Surrogate-model predictions

According to ML-predicted HSE06, the Si_Hf–Sc_Hf center in polar orthorhombic HfO2 (space group Pca21) (remark: shallow levels aren't counted) has a donor level (+1/0) above E_v of 0.73 eV. At the ML-estimated HSE06 level, Cu on Ga's site next to Sc on Ga's site in zinc-blende GaAs (space group F-43m) (remark: shallow levels aren't counted) shows a double acceptor level (-1/-2) below E_c of 0.84 eV. According to ML-estimated HSE06, the C_i–Be_Si center in low quartz (SiO2) has a pairing energy (positive means attraction) for Be_Si× + C_i• → (Be_Si–C_i)• of 5.51 eV. According to ML-estimated HSE06, the Se_Si–P_C center in 4H-SiC has a pairing energy (positive means attraction) for neutral pair from neutral constituents of 0.9 eV. At the ML-HSE06 level, Mg on Zr's site next to Se on O's site in monoclinic ZrO2 (space group P21/c) (remark: shallow levels aren't counted) shows a transition level (+4/+2) above E_v of 0.88 eV. According to ML-HSE06, the Be_i–Mg_Al center in alpha-Al2O3 (space group R-3c) has a pairing energy (positive means attraction) for Mg_Al′ + Be_i× → (Mg_Al–Be_i)′ of 0.16 eV. At the ML-predicted HSE06 level, the Co_i–Pt_Si center in diamond cubic Si (space group Fd-3m) (remark: shallow levels aren't counted) shows an acceptor level (0/-1) above E_v of 0.86 eV. According to ML-HSE06, B on Y's site next to Ti on Y's site in cubic Y2O3 (space group Ia-3) (remark: shallow levels aren't counted) has a double acceptor level (-1/-2) below E_c of 0.36 eV.